Surrogate-model predictions for known or invented materials (not simulated directly).

Calculations on TiO₂ (101) [I4₁/amd]/RuSi (100) with ML-r2SCAN+rVV10 with HSE06 band edges yield a valence offset (film less substrate) of -3.08 eV. With an ML model of the study of adsorption in HSE06 (starting from r2SCAN's structures), we obtain for a (100)-oriented surface of orthorhombic B2 Mn1 W2 [Immm, No. 71] an adsorption energy of CO by HSE06 of -2.39 eV. Calculations on a neutral selenium-site vacancy (V_Se) in orthorhombic Sc2 Se1 Si1 [Cmcm, No. 63] (Se-rich growth conditions) with ML-DFT (r2SCAN) yield a formation energy of 4.34 eV. Calculations on N on Li's site in Li6Hf2Ge4C3N14 [P42nm] with ML-DD-RSH-CAM (remark: further charges may be stable) yield a transition level above valence band (0/-1) of 2.75 eV. Calculations on I-42d CuGaS2(110) on Fm-3m HfO2(111) with ML-r2SCAN+rVV10 with HSE06 band edges yield a valence offset (film less substrate) of 2.51 eV. Calculations on a neutral O vacancy in Pb2Sc4PdO12 [P-1] (O-rich) with ML-DFT (r2SCAN) yield a formation energy of 1.75 eV. Calculations on a (001)-oriented surface of tetragonal Br1 Fr1 Na8 [I4̄m2, No. 119] with ML-r2SCAN+rVV10 yield a surface energy of 0.18 J/m2. Calculations on hexagonal Co1 Na6 S4 [P6₃mc, No. 186] with ML-DFT (r2SCAN) yield a shear modulus of 16.7 GPa. With ML-r2SCAN+rVV10 with HSE06 band edges, we obtain for Mo₂N (001) on a Ba₂In₂O₅ (100) substrate (remark: this method failed a lab check) an electron barrier of 0.54 eV. With ML-r2SCAN+D3, we obtain for Si₉As₃₆Te₂₈Se₂₇ glass (at.%) (remark: a learned potential made the glass) a formation energy of -0.02 eV/atom. With ML-HSE06+SOC, we obtain for In0.0625Ga0.9375P/MgSe0.8125Te0.1875 on InP(001) (remark: this method failed a lab check) a hole barrier from the first layer into the second of 1.06 eV. With ML-DFT (r2SCAN), we obtain for (SrO)₀.₇₁₅(La₂O₃)₀.₂₁₂(TeO₂)₀.₀₇₃ glass (remark: a learned potential made the glass) a static dielectric constant of 17.5. Calculations on hexagonal Au1 Hf4 N2 Sn1 [P6̄m2, No. 187] with ML-DFT (r2SCAN) yield a formation energy of -1.15 eV/atom. With an ML model of the study of a defect (r2SCAN, against HSE06's band edges, with one trapped carrier's self-interaction removed), we obtain for dysprosium at the zinc position (Dy_Zn) in orthorhombic Er2 S4 Zn1 [Pnma, No. 62] (remark: further charges may be stable) a defect's formation energy in mid-gap, under the growth that favours it of 0.56 eV. With ML-r2SCAN+rVV10, we obtain for tetragonal Ag1 S1 Tl1 [P4/nmm, No. 129] an estimated band gap of 0.62 eV. Calculations on AgNbO3/KTaO3 on NdGaO3(001) with an ML model of a dielectric-dependent hybrid+SOC (remark: this method failed a lab check) yield an electron barrier from the first layer into the second of 0.62 eV. With ML-r2SCAN+rVV10, we obtain for tetragonal Ba8 Mg3 Sr1 Zn3 [P4/nmm, No. 129] a plasma frequency of 2.35 eV. With an ML model of a dielectric-dependent hybrid+SOC, we obtain for the junction between β-(In₀.₁₂₅Ga₀.₈₇₅)₂O₃ and β-(Al₀.₇₅Ga₀.₂₅)₂O₃ grown on β-Ga₂O₃(2̄01) (remark: this method failed a lab check) an electron barrier from the first layer into the second of 1.24 eV. Calculations on monoclinic Cr1 S4 Se2 Ta2 [Pm, No. 6] with ML-r2SCAN+rVV10 yield an estimated band gap of 0.00 eV. With ML-DFT (r2SCAN), we obtain for Ru₃Tl deposited on a-SiO₂ (remark: a learned potential made the glass) a unrelaxed work of separation of 0.16 J/m². Calculations on a dilute Fe solute in hexagonal Bi [P6₃/mmc, No. 194] with ML-DFT (r2SCAN) yield a heat of solution from its element of 1.96 eV. With ML-DFT (r2SCAN), we obtain for a (001)-oriented surface of orthorhombic Ba2 Mo1 O5 [Pnma, No. 62] an ionization potential of 3.99 eV. Calculations on a (110)-oriented surface of orthorhombic Al4 In8 Se3 Te6 [Pnnm, No. 58] (from the bulk band edges) with ML-hybrid DFT (HSE06) yield an ionization potential of 4.76 eV. Calculations on a neutral sulfur-site vacancy (V_S) in rhombohedral Co1 Mg1 S2 [R3m, No. 160] (S-rich growth conditions) with ML-DFT (r2SCAN) yield a formation energy of 3.76 eV.